Machine-learning estimates, not calculations

Calculations on the interface between Zn(0001) and B-terminated AlB2(0001) with ML-estimated r2SCAN+rVV10 (remark: this method has passed no lab check, and failed one on pairs that react) yield a work of separation (WoS) of 1.52 J/m^2.

Calculations on P-3m1 Ta2C(10-10)/P42/mnm MgTa2O6(101) with ML-estimated r2SCAN+rVV10 (remark: this method failed a lab check: work of separation) yield a work of interfacial separation of 2.29 J/m^2.

With ML-estimated r2SCAN+rVV10, we obtain for P213 PdGa(100)/Pm-3m ErMg(100) a work of interfacial separation of 2.98 J/m^2.

With ML-estimated r2SCAN+rVV10, we obtain for Ca(001) on WSi2(001) (molybdenum disilicide structure) (remark: this method has passed no lab check, and failed one on pairs that react) a work of separation (WoS) of 2.63 J/m^2.

With ML-estimated r2SCAN+rVV10, we obtain for I4/mmm WSi2(001) on Pnma IrSi(101) a work of interfacial separation of 3.44 J/m^2.

With ML-estimated r2SCAN+rVV10, we obtain for Pm-3m AuZn(100) on Immm Rb2PtS2(001) (remark: this method failed a lab check: work of separation) a work of interfacial separation of 0.66 J/m^2.

Calculations on P21/m ZrTe3(10-1) on I41/amd Mo2N(101) with ML-estimated r2SCAN+rVV10 yield a work of interfacial separation of 2.56 J/m^2.

Calculations on P63/mmc TaS2(0001)/P-3m1 TiSe2(0001) with ML-estimated r2SCAN+rVV10 yield a work of interfacial separation of 0.32 J/m^2.

Calculations on Fm-3m Ag(110)/Fm-3m YSe(100) with ML-estimated r2SCAN+rVV10 yield a work of interfacial separation of 1.28 J/m^2.

Calculations on P63/mmc NbSe2(0001)/I4/mmm Y2BiO2(101) with ML-estimated r2SCAN+rVV10 yield a work of interfacial separation of 1.15 J/m^2.

With ML-estimated r2SCAN+rVV10, we obtain for Pbcn V2C(010)/I4/mcm W5Si3(110) a work of interfacial separation of 5.23 J/m^2.

Calculations on Pm-3m HoTl(100)/Fm-3m MgO(100) with ML-estimated r2SCAN+rVV10 (remark: this method failed a lab check: work of separation) yield a work of interfacial separation of 0.92 J/m^2.

Calculations on P-3m1 Ta2C(01-11)/Pm-3m KZnF3(110) with ML-estimated r2SCAN+rVV10 (remark: this method failed a lab check: work of separation) yield a work of interfacial separation of 1.3 J/m^2.

Calculations on Fm-3m Th(100)/Im-3m V(100) with ML-estimated r2SCAN+rVV10 yield a work of interfacial separation of 2.67 J/m^2.

Calculations on P63/mmc Ta3AlC2(0001) on Pnma BeAl2O4(100) with ML-estimated r2SCAN+rVV10 (remark: this method failed a lab check: work of separation) yield a work of interfacial separation of 2.37 J/m^2.

With ML-estimated r2SCAN+rVV10, we obtain for Pnma ZrGe(001)/P-3m1 La2O2S(0001) (remark: this method failed a lab check: work of separation) a work of interfacial separation of 1.57 J/m^2.

Calculations on R-3 YI3(0001)/Fm-3m PbSe(111) with ML-estimated r2SCAN+rVV10 yield a work of interfacial separation of 0.19 J/m^2.

Calculations on P63/mmc Pt2B(0001)/Pm-3m ScRh3(110) with ML-estimated r2SCAN+rVV10 yield a work of interfacial separation of 3.69 J/m^2.

Calculations on R-3m LiCoO2(0001)/Immm Na2PtO2(011) with ML-estimated r2SCAN+rVV10 yield a work of interfacial separation of 1.72 J/m^2.

Calculations on P63/mmc Sc2O2S(0001)/Pbca PdSe2(001) with ML-estimated r2SCAN+rVV10 yield a work of interfacial separation of 0.35 J/m^2.

With ML-estimated r2SCAN+rVV10, we obtain for Fm-3m Cu(111) on P4/mmm CoPt(001) a work of interfacial separation of 3.71 J/m^2.

Calculations on Fm-3m NbC(100)/I4/mmm WSi2(110) with ML-estimated r2SCAN+rVV10 yield a work of interfacial separation of 2.69 J/m^2.

Calculations on Fm-3m LaBi(100) on P6/mmm YB2(11-20) with ML-estimated r2SCAN+rVV10 yield a work of interfacial separation of 1.39 J/m^2.

Calculations on Fm-3m Cu(111)/Fm-3m PbF2(111) with ML-estimated r2SCAN+rVV10 (remark: this method failed a lab check: work of separation) yield a work of interfacial separation of 0.66 J/m^2.

Calculations on P63/mmc Zr3Al3C5(0001)/R-3m Bi4Se3(0001) with ML-estimated r2SCAN+rVV10 yield a work of interfacial separation of 1.52 J/m^2.

With ML-estimated r2SCAN+rVV10, we obtain for P63/m Si3N4(10-10)/Pnma CaSnO3(001) a work of interfacial separation of 2.12 J/m^2.

With ML-estimated r2SCAN+rVV10, we obtain for Pnnm Ti2Se(010)/R-3m SmSI(0001) (remark: this method failed a lab check: work of separation) a work of interfacial separation of 0.89 J/m^2.

With ML-estimated r2SCAN+rVV10, we obtain for Im-3m Fe(110) on R-3m RbSmO2(10-14) (remark: this method failed a lab check: work of separation) a work of interfacial separation of 1 J/m^2.

With ML-estimated r2SCAN+rVV10, we obtain for Pm-3m LiTl(100)/Pm-3m AuZn(110) a work of interfacial separation of 1.75 J/m^2.

Calculations on P-4m2 AlInAs2(112) [zincblende (110)]/Pnma Na2S5(110) with ML-estimated r2SCAN+rVV10 yield a work of interfacial separation of 0.48 J/m^2.

Calculations on Cmm2 V2MoO8(010)/R-3m TlBiS2(10-14) with ML-estimated r2SCAN+rVV10 yield a work of interfacial separation of 0.65 J/m^2.

Calculations on Fm-3m Yb(111)/P-6m2 TaN(10-10) with ML-estimated r2SCAN+rVV10 yield a work of interfacial separation of 2.39 J/m^2.